ML estimates for materials that may not exist.

[ML-DFT-r2SCAN] Sc3Ti on amorphous ZrO2 (remark: a learned potential made the glass; this method failed a lab check): effective work function = 3.60 eV
[ML-DFT-r2SCAN] CaCu on amorphous SiO2 (remark: a learned potential made the glass; this method failed a lab check): effective work function = 3.03 eV
[ML-r2SCAN+rVV10 with HSE06 band edges] R-3m YOF(0001) on Pm-3m BaSnO3(110): valence offset (film less substrate) = 0.07 eV
[ML-DFT-r2SCAN] GeAu3In (Cmcm): plasma frequency = 5.41 eV
[ML-DFT-HSE06] NaTcCl₅ (C2/c, #15): estimated band gap = 2.58 eV
[ML-r2SCAN with HSE06 band edges] Sr2LaSc2SeF9 (P4/nmm), La vacancy, in the growth that favours it most (remark: further charges may be stable): formation energy with Fermi level in mid gap = -0.25 eV
[ML-DFT-r2SCAN] HfSbN₃O₉ (P4bm, #100): mean electron mass = 6.1 m_e
[ML-r2SCAN with HSE06's shift] amorphous silicon boron aluminum oxynitride (Si₀.₄B₀.₃₆Al₀.₂₄O₀.₇₃N₀.₆₄₇) (remark: a learned potential made the glass; this method failed a lab check): estimated Tauc gap = 5.12 eV
[ML-r2SCAN+rVV10] W(110) on Ca-ended CaSnO3(010) (orthorhombic perovskite structure) (remark: this method failed a lab check): work of separation = 1.44 J/m²
[ML-DFT-r2SCAN] TlSc3O5 (Cmcm): hole mass = 1.96 m_e
[ML-HSE06 + spin-orbit coupling] junction between Cd₀.₈₁₂₅Zn₀.₁₈₇₅Se and In₀.₂₅Ga₀.₇₅As₀.₃₁₂₅P₀.₆₈₇₅ grown on In₀.₇₅Al₀.₂₅As(001) (remark: this method failed a lab check): hole barrier from the first layer into the second = -0.77 eV
[ML-DFT-r2SCAN] Ta₆MnGaSi₇C₂ (P3m1, #156): plasma frequency = 3.13 eV
[ML-DFT-r2SCAN] AlCr₄Cu₃GeS₁₁ (P1, #1), for T = 300 K: isotopically pure lattice thermal conductivity = 5.9 W/(m K)
[an ML model of a learned potential] amorphous Sr₀.₄₁Si₀.₃₆La₀.₁₃Mg₀.₁Ox: density = 4.03 g/cm³
[ML-RPBE] Ta9V3Fe3Mo9Pd4 (P31m), (10-10) surface: adsorption energy of H by RPBE = -0.77 eV
[ML-r2SCAN+rVV10] amorphous Zn₀.₅₉Ti₀.₃W₀.₁₁Ox (remark: a learned potential made the glass): formation energy = -2.30 eV/atom
[ML-DFT-r2SCAN] Ca₆Mg₁₂Ni₃HgSe₂₂ (P4mm, #99): hole mass = 1.21 m_e
[ML-r2SCAN and r2SCAN+rVV10] Bi₇CoSb₂₄S₄₈ (P1, #1): static permittivity = 53.8
[ML-r2SCAN+rVV10] RbCdRhBr₆ (P312, #149): hole mass = 7.0 m_e
[ML-r2SCAN with HSE06 band edges] Rb₄Zr₃Te₁₆ (C2/c, #15), O_Te center, at the chemical potential limit most favorable to the defect (remark: further charges may be stable): formation energy with Fermi level in mid gap = 1.49 eV
[ML-r2SCAN+rVV10] amorphous Ti₀.₄₄Al₀.₄₁Hf₀.₁Ta₀.₀₅Ox (remark: a learned potential made the glass): density = 4.62 g/cm³
[ML-HSEsol] Rb₄NaSn₈TeI₃Br₈Cl₈ (P1, #1): estimated band gap = 2.66 eV
[ML-DFT-r2SCAN] NbAlGa (Imma, #74): plasma frequency = 3.25 eV
[ML-DFT-HSE06] K3BiCr2O6 (P-3m1): estimated band gap = 2.72 eV
[ML-DFT-r2SCAN] CrNi₁₂Si₃ (P4/mmm, #123), (1 1 0) facet: work function = 4.51 eV
[ML-r2SCAN+rVV10] amorphous Al₀.₇₂B₀.₂₂Ca₀.₀₆Ox (remark: a learned potential made the glass): formation energy = -3.08 eV/atom
[ML-r2SCAN+rVV10] CaTiO₃ (010) [Pnma] on TiP₂S₆ (100) [Fdd2] (remark: this method failed a lab check): work of separation = 0.48 J/m²
[an ML model of a dielectric-dependent hybrid + spin-orbit coupling] junction between LaInO₃ and BaSnO₃ grown on PbZr₀.₂₅Sn₀.₇₅O₃(001) (remark: this method failed a lab check): hole barrier from the first layer into the second = 0.64 eV
[ML-r2SCAN+rVV10] amorphous Ti₀.₃₉K₀.₂₆Si₀.₂₄Al₀.₁₁Ox (remark: a learned potential made the glass): density = 2.82 g/cm³
[ML-r2SCAN+rVV10] Rb₂MnS₃ (Cmce, #64), for T = 300 K: isotopically pure lattice thermal conductivity = 0.82 W/(m K)
[ML-r2SCAN+rVV10] SiCH₂Cl₃ (P2₁/c, #14): shear modulus = 5.1 GPa
[ML-r2SCAN+rVV10] Nb-terminated NbB₂ (0001) (aluminium diboride type)–Na (110) interface (remark: this method failed a lab check): work of separation = 1.45 J/m²